At the ML-DFT-r2SCAN level, ThLa8N9 (I4/mmm) shows a bulk modulus B of 130 GPa.
At the ML-DFT-r2SCAN level, Hf5P3 (P63/mcm) shows a bulk modulus B of 162 GPa.
According to ML-r²SCAN+rVV10, ordered Bi2Te2.5Se0.5 (P-3m1) (evaluated at temperature T = 300 K) has a κL (isotopically pure) of 1.47 W/mK.
According to ML-DFT-HSE06, hafnium replacing calcium in Zn2CaSb2 (P-3m1) (remark: further charges may be stable) has a (0/1-) CTL above the VBM of 0.49 eV.
According to ML-DFT-HSE06, TaRuIrAl (F-43m) has an estimated energy gap of 0.00 eV.
According to an ML model of a learned potential, melt-quenched amorphous Si0.4Sr0.37Al0.23O1.515 has a mass per unit volume of 3.32 g/cm³.
At the ML-DFT-r2SCAN level, ReZn6TiRb2O8(02-21) surface (R3) shows a work function Φ of 3.04 eV.
According to ML-DFT-r2SCAN, a-Fe0.83Co0.06B0.11 (remark: a learned potential made the glass; the modulus is about 15% above a fully relaxed glass's) has a Young's modulus of elasticity of 157 GPa.